These notes report only estimates from a machine-learned model of what the named methods would give, not calculations or measurements. Some random noise has been added.

Question: For an interface holding C at 0.17 monolayer coverage between Au(111) and rutile-type OsO2(110) (remark: not checked against measurements), what is the work of separation after relaxation in ML-predicted r2SCAN? Answer: 0.37 J/m².
Q: What is the ML-predicted HSE06 neutral-state binding energy for one Zr atom in place of a host Mg atom paired with H occupying one O site at nearest-neighbour distance in rock-salt MgO? A: 3.1 eV.
Evaluating the relaxed separation work for Ir(111) bonded to Ta2O5(111) (B-type pentoxide structure) with F at a dose of 6.0e14 cm^-2 in between (remark: this method failed a lab check: a work of adhesion's change between two substrates) with ML-predicted r2SCAN+rVV10 gives 1.4 J/m2.
We report the ML-predicted r2SCAN+rVV10 impurity-modified work of separation for Mg(0001) on B-ended aluminium diboride-type MgB2(0001) with 5.3 atoms/nm² of Zr between them (remark: this method has passed no lab check, and failed one on pairs that react) as about 2.5 J/m².
If ML-predicted r2SCAN is used for Cr(110) bonded to Ta2C(0001) (anti-CdI2 structure) with 3.3e14 atoms/cm² of P in between (remark: not checked against measurements), the resulting relaxed work of adhesion is 4.09 J/m2.
The interface segregation energy obtained with ML-predicted r2SCAN for one Fe atom in an interstitial position placed at the Yb3Ge5-on-Ge(111) interface (remark: an idealized interface) is -2.0 eV.
For an interface holding O impurities at 1.8e14 cm⁻² between Au(111) and B-ended TiB2(0001) (aluminium diboride structure) (remark: not checked against measurements), the work of adhesion (energy per area to part the interface into relaxed surfaces, leaving the impurity where the energy is lower) at the ML-predicted r2SCAN level of theory is about 1.42 J/m2.
